Task: estimate the ML-HSE06 hybrid DFT result for the As1 F7 Sr1 (1 2̄ 0) surface in P1̄, triclinic (from the bulk band edges).
Answer: electron affinity 3.74 eV

Q: What does ML-r2SCAN+rVV10 give for the O1 P2 Sr4 (0 0 1) surface in I4/mmm, tetragonal (from the bulk band edges)?
A: The electron affinity is 1.90 eV.

Q: What does ML-HSE06 hybrid DFT give for the Hf2 K2 Mn1 Se6 (0 0 1) surface in C2/m, monoclinic (from the bulk band edges)?
A: The electron affinity is 0.78 eV.

Task: estimate the ML-r2SCAN meta-GGA result for the Ba2 Cr1 O4 (0 0 1) surface in P2₁/m, monoclinic (from the bulk band edges).
Answer: electron affinity 1.08 eV

Task: estimate the ML-r2SCAN meta-GGA result for the (103) surface of Li4CaMo3O12 in I4mm (from the bulk band edges).
Answer: electron affinity 3.67 eV

Q: What does ML-HSE06 hybrid DFT give for the ordered CdSn₀.₅Si₀.₅P₂ (1 0 1) surface in I4̄, tetragonal (from the bulk band edges)?
A: The electron affinity is 3.47 eV.

Task: estimate the ML-HSE06 hybrid DFT result for the Co3 O8 Zn2 (112̄0) surface in P6₃mc, hexagonal (from the bulk band edges).
Answer: electron affinity 5.38 eV

Q: What does ML-HSE06 hybrid DFT give for the (111) surface of Ba4BiTaO8 in Cmmm (from the bulk band edges)?
A: The electron affinity is 0.45 eV.

Q: What does ML-r2SCAN+rVV10 give for the ordered Ba₂NI₀.₂Cl₀.₈ (101̄7) surface in R3̄m, rhombohedral (from the bulk band edges)?
A: The electron affinity is 1.14 eV.

Task: estimate the ML-r2SCAN meta-GGA result for the (112) surface of Ba3Ti2O7 in I4/mmm (from the bulk band edges).
Answer: electron affinity 2.67 eV

Task: estimate the ML-r2SCAN meta-GGA result for the (0 1 0) facet of manganese germanium nitride (MnGeN₂) in Pna2₁, orthorhombic (from the bulk band edges).
Answer: electron affinity 3.24 eV

Task: estimate the ML-r2SCAN+rVV10 result for the At2 Nb1 Se1 (1 0 0) surface in C2, monoclinic (from the bulk band edges).
Answer: electron affinity 4.70 eV

Task: estimate the ML-HSE06 hybrid DFT result for the Ba2 Bi1 C3 F1 O9 (0 1 0) surface in P2₁/m, monoclinic (from the bulk band edges).
Answer: electron affinity 1.79 eV

Task: estimate the ML-r2SCAN meta-GGA result for the Ba1 O4 Ru1 (1 1 2) surface in I4₁/a, tetragonal (from the bulk band edges).
Answer: electron affinity 4.36 eV

Q: What does ML-r2SCAN meta-GGA give for the Na2 O6 Si1 Te1 (0001) surface in P3̄1c, trigonal (from the bulk band edges)?
A: The electron affinity is 0.75 eV.

Q: What does ML-r2SCAN meta-GGA give for the Ag2 Mg1 O4 (2 1 1) surface in I4₁/a, tetragonal (from the bulk band edges)?
A: The electron affinity is 5.63 eV.